Machine-learning estimates, not calculations

| Formula | Case | Method | Remark | Transition level below conduction band (+2/0) [eV] |
|---|---|---|---|---|
| 4H-SiC | extra O atom between lattice sites and S on the Si sublattice side by side | surrogate HSE06 | shallow levels aren't counted | 1.95 |